Rough figures, taken from calculations and perturbed at random

Task: estimate the approximate HSE06 result for Hf on Al's site next to a vacancy of N in w-AlN.
Answer: -1/-2 thermodynamic level (from VBM) 5.12 eV

Q: What does approximate r2SCAN give for S_P with a neighbouring V_P in charge state -2 in zinc-blende GaP?
A: The migration barrier (in all three dimensions) is 3.18 eV.

Task: estimate the approximate r2SCAN result for Hf migration by the interstitial mechanism in C in Fd-3m (diamond-cubic, charge +1, unpaired electrons: 1) (remark: In r2SCAN a form with the displaced host atom further from the guest, or the host further rearranged, lies up to 1.2 eV below the lowest compact form).
Answer: kinetic barrier to long-range diffusion (in all three dimensions) 1.63 eV

Q: What does approximate HSE06 give for a single F vacancy with La substituting for Ca as its nearest neighbour in CaF2 in Fm-3m?
A: The ε(-1/-2) above the valence band maximum is 9.34 eV.

Task: estimate the approximate HSE06 result for a nearest-neighbor pair of silicon on the hafnium site and lanthanum on the hafnium site in Hf0.5Zr0.5O2 in hafnia's polar orthorhombic form, with Hf and Zr in alternate (001) planes (remark: the host may rearrange around La_Hf–Si_Hf(+1); the host may rearrange around La_Hf–Si_Hf(+2)).
Answer: +2/+1 ionization level above the VBM 0.07 eV

Task: estimate the approximate HSE06 result for a B atom occupying a Si site in low quartz (SiO2).
Answer: position of the 0/-1 level above the VBM 2.06 eV

Task: estimate the approximate HSE06 result for the Mn_Ga-F_i pair in wurtzite GaN (remark: Mn_Ga–F_i can rearrange into a lower defect; F_i can rearrange into a lower defect).
Answer: binding energy associated with Mn_Ga(0) + F_i(-1) → Mn_Ga–F_i(-1) 1.27 eV

Q: What does approximate HSE06 give for a single N atom replacing O in the first coordination shell of the N_O substitutional defect in rutile GeO2?
A: The binding energy in the neutral charge state is 0.44 eV.